# Estimates from a network trained on simulations (not first-principles results)

- non-crystalline Ge-S-P (34 at.% S and 9 at.% P, balance Ge): ML-r2SCAN+rVV10 (remark: a learned potential made the glass) mass density 4.00 g/cm3
- Sn2PdFeNb2 [No. 122], (110) surface plane, from the bulk band edges: ML-r2SCAN meta-GGA ionization energy 4.63 eV
- W3Ir6Ni3Al2Mn2 [No. 21]: ML-r2SCAN meta-GGA E_f -0.41 eV atom⁻¹
- La2BaSe4 [No. 62]: ML-r2SCAN+rVV10 predicted energy gap 1.86 eV
- Ir7V3 [No. 12], (021) surface plane: ML-r2SCAN meta-GGA r2SCAN-calculated fluorine adsorption energy ΔE_F -1.40 eV
- TaCa3S3 [No. 148]: ML-r2SCAN meta-GGA electron band mass 1.22 m_0
- Fe(110) on TiSi2(111) (C49 structure): ML-r2SCAN+rVV10 (remark: this method failed a lab check) separation work 3.77 J/m2
- Sc2Ac2PbS7 [No. 36], (110) surface plane, from the bulk band edges: ML-r2SCAN+rVV10 ionization energy 5.61 eV
- YKO2 [R-3m], interstitial O: ML-r2SCAN with HSE06 band edges (remark: further charges may be stable) acceptor ionization energy (−/0) 3.20 eV
- Ba4Sc2SiAg10Se14 [No. 119]: ML-HSE06 hybrid DFT predicted energy gap 1.61 eV
- CuPSe3 [No. 136], P/Se site exchange, charge: 0: ML-r2SCAN meta-GGA site-exchange energy for two neighboring atoms 2.43 eV
- non-crystalline As-Te-Si-S (40 at.% Te, 12 at.% Si and 8 at.% S, balance As): ML-r2SCAN+D3 (remark: a learned potential made the glass) predicted E_gap (excl. tail states) 1.24 eV
- ML PdS2/NiSi2(111) interface: ML-r2SCAN+rVV10 unrelaxed separation energy per unit area 1.06 J/m2
- SnCaBa2Te4 [No. 10], (101) surface plane, from the bulk band edges: ML-r2SCAN+rVV10 ionization energy 4.21 eV
- SrTlSiH [P3m1]: ML-r2SCAN meta-GGA effective mass of a hole (m*_h) 0.271 m_0
- Sr3GeTeS6 [No. 71]: ML-r2SCAN+rVV10 bulk modulus B 46.3 GPa
- ZnSSe (Se fraction 0.5625)/GaAsP (P fraction 0.4375) heterostructure, (001) orientation, at the in-plane lattice constant of GaAs: ML-HSE06 with spin–orbit coupling (remark: this method failed a lab check) valence band offset E_v(first layer) − E_v(second layer) -0.92 eV
- Fm-3m Co2FeAl(111) on P6/mmm SrAg5(0001): ML-r2SCAN+rVV10 (remark: this method failed a lab check) ideal work of separation (W_sep) 2.70 J/m2
- La(111) on an anatase-structured TiO2(001) substrate: ML-r2SCAN+rVV10 (remark: this method failed a lab check) separation work 2.50 J/m2
- Er2SrTe4 [No. 62]: ML-r2SCAN+rVV10 (remark: 4f levels left out) predicted energy gap 1.08 eV
- NaSbO3/CaSnO3 heterostructure, (001) orientation, at the in-plane lattice constant of AgNbO3: an ML model of a dielectric-dependent hybrid with spin–orbit coupling (remark: this method failed a lab check) valence band offset E_v(first layer) − E_v(second layer) -0.02 eV
- Rh2RuVAl [No. 167]: ML-r2SCAN meta-GGA E_f -0.62 eV atom⁻¹
- WB on ZnO(10-10): ML-r2SCAN with HSE06 band edges (remark: this method failed a lab check) n-SBH -0.04 eV
- yttrium oxyfluoride [No. 129], Mg substituting for Y: an ML model of the study of a defect (r2SCAN, against HSE06's band edges, with one trapped carrier's self-interaction removed) (remark: further charges may be stable) mid-gap defect formation energy in the most favourable chemical-potential limit 0.26 eV
- PdH contact on GaSb(001): ML-r2SCAN meta-GGA interfacial energy σ -0.29 J/m2
- amorphous Al59Fe41 oxynitride with 25% N: ML-r2SCAN with HSE06's shift (remark: a learned potential made the glass; this method failed a lab check) predicted optical band gap (Tauc) 3.75 eV
- Co4RhIr [P4/mmm]: ML-r2SCAN meta-GGA predicted energy gap 0.00 eV
- amorphous Ta60Al25Ti10Y5 oxide: an ML model of a learned potential mass density 5.75 g/cm3
- BaSe3(100)/BaF2(110): ML-r2SCAN+rVV10 with HSE06 band edges valence band offset E_v(film) − E_v(substrate) 3.74 eV
- Ga3Mn4CaAsSe8 [No. 4], Ca vacancy hopping, ion charge: 2, path: the easiest: ML-r2SCAN+rVV10 on a learned potential's paths migration barrier 0.92 eV
- Ni4Cu3Co2Sc6 [No. 119]: ML-GGA-PBEsol intrinsic resistivity at 300 K 25.0 μΩ·cm
- YNbO4(22-1)/Ba5Ta4O15(0001): ML-r2SCAN+rVV10 (remark: this method failed a lab check) ideal work of separation (W_sep) 1.06 J/m2